Machine-learning estimates, not calculations

[ML-r2SCAN+rVV10] Cr(110) covered by HfW2(110): work of separation per unit area = 4.6 J m⁻²
[ML-r2SCAN+rVV10] Pnma Ir2Si(001) on Pm-3m MgAu(111): work of separation per unit area = 3.1 J m⁻²
[ML-r2SCAN+rVV10] SnF4(001) covered by β-Co(111) (remark: this method failed a lab check: work of separation): work of separation per unit area = 0.6 J m⁻²
[ML-r2SCAN+rVV10] ScNi2(111) covered by MnPt(101): work of separation per unit area = 3.9 J m⁻²